Estimates, from a fitted model

Columns: ML-estimated forbidden gap [eV]; ML-estimated Debye temperature [K]; ML-estimated enthalpy of formation from the elements [eV/atom]
K₂SeO₂: 3.13 270 -1.53
K₀.₇Rb₀.₃NdGeS₄: 3.14 220 -1.48
Sb₂Os₀.₉₆Pd₀.₀₄: 0.25 320 -0.09
SrIn₂Te₀.₀₅S₃.₉₅: 2.72 250 -1.24
La₀.₄₄Ti₁.₅₆O₂.₂₈N₀.₆₆ (Imma, No. 74): 0.72 570 -2.99
KBiSe₃: 1.20 150 -0.61
Ga₂SbBi₂Br₁₅: 2.60 120 -0.81
K₀.₈Rb₀.₂LuS₂: 3.98 280 -2.11